Fr2KNbCl6 [Fm-3m] by ML-r2SCAN+U+rVV10 shifted to the HSE06 gap => predicted optical absorption onset relative to E_g 0.236 eV
orthorhombic palladium chromium vanadium oxide (PdCrVO6) [P212121, no. 19] by ML-r2SCAN and PBEsol+U => largest thickness-shear coupling k² 0.5 %
tetragonal gallium iridium oxide (GaIrO4) [I41md, no. 109] by ML-r2SCAN => highest plasma frequency ω_p in any direction 0.53 eV
orthorhombic LaYPd2In4 intermetallic [Amm2, no. 38] by ML-r2SCAN => unscreened Drude plasma energy 3.51 eV
Mg8Al3Zn4Cr6Sn3 [Amm2] by ML-r2SCAN => C_abs/V of a small sphere in water (700–1350 nm) 3.64 μm²/μm³
rhombohedral hafnium zirconium tantalum oxide (Hf2Zr2Ta3O) [R-3m, no. 166] by ML-r2SCAN => total DOS at the Fermi energy calculated with SOC 1.04 per eV per atom
monoclinic hafnium iron sulfide (Hf3FeS3) [Cm, no. 8] by ML-r2SCAN => absolute spin polarisation at the Fermi level 0.8 %
triclinic Te3MoP8 [P-1, no. 2] by ML-r2SCAN+rVV10 => m_h* (DOS) 1.98 m₀